ML-DFT-r2SCAN predicts that TaCoSnPd5Pt4 in Cmmm has a real dielectric function ε_1(633 nm) of -4.
ML-DFT-r2SCAN predicts that tetragonal AgF3Pd2Rb4 in P4/mmm has a real dielectric function ε_1(633 nm) of 4.
ML-DFT-r2SCAN predicts that trigonal Ba2Zn7 in P321 has a real dielectric function ε_1(633 nm) of -6.
ML-DFT-r2SCAN predicts that Sr2AuCuZn4 in Amm2 has a real dielectric function ε_1(633 nm) of -10.
ML-DFT-r2SCAN predicts that orthorhombic Ag3MgSi2 in Cmmm has a real dielectric function ε_1(633 nm) of -10.
ML-DFT-r2SCAN predicts that monoclinic Au4Sn3Ti in Pc has a real dielectric function ε_1(633 nm) of -14.
ML-DFT-r2SCAN predicts that orthorhombic CrIn4Pd2Sr in Amm2 has a real dielectric function ε_1(633 nm) of -3.
ML-DFT-r2SCAN gives rhombohedral B8CaNi2Sc in R3m a real dielectric function ε_1(633 nm) of 4.
ML-DFT-r2SCAN gives hexagonal GaO2SbTi4 in P-6m2 a real dielectric function ε_1(633 nm) of 0.
ML-DFT-r2SCAN gives cubic HfTe4W in F-43m a real dielectric function ε_1(633 nm) of 8.
ML-DFT-r2SCAN gives orthorhombic Be5Ge3 in Cmmm a real dielectric function ε_1(633 nm) of 0.
ML-DFT-r2SCAN gives tetragonal BiPd5Se in P4/mmm a real dielectric function ε_1(633 nm) of -4.
ML-DFT-r2SCAN predicts that orthorhombic Ca9Rh16Sb16Sr3 in Immm has a real dielectric function ε_1(633 nm) of 1.
ML-DFT-r2SCAN gives YbAgIn5 in P4/mmm a real dielectric function ε_1(633 nm) of -21.
ML-DFT-r2SCAN predicts that orthorhombic Ba4GaPd3 in Pmm2 has a real dielectric function ε_1(633 nm) of 0.
ML-DFT-r2SCAN predicts that tetragonal CuNbNiRh in I-4m2 has a real dielectric function ε_1(633 nm) of 8.
ML-DFT-r2SCAN predicts that monoclinic Ag2Rh5Zn5 in Cm has a real dielectric function ε_1(633 nm) of -6.
ML-DFT-r2SCAN predicts that orthorhombic InPd8PtTiZr3 in Amm2 has a real dielectric function ε_1(633 nm) of 10.
ML-DFT-r2SCAN predicts that tetragonal CDyRu2Sn in P4/mmm has a real dielectric function ε_1(633 nm) of 7.
ML-r2SCAN+rVV10 predicts that La2Pd3InSb4 in P-4m2 has a real dielectric function ε_1(633 nm) of 3.
ML-r2SCAN+rVV10 gives AlGeSb in P-3m1 a real dielectric function ε_1(633 nm) of 16.
ML-DFT-r2SCAN predicts that Zr2NiRhCu2Al2 in P-4m2 has a real dielectric function ε_1(633 nm) of 4.
ML-DFT-r2SCAN predicts that monoclinic Co5Pd3RhY24Zn6 in C2/m has a real dielectric function ε_1(633 nm) of -2.
ML-DFT-r2SCAN gives tetragonal Ga5Ir2Sr2 in P4mm a real dielectric function ε_1(633 nm) of -5.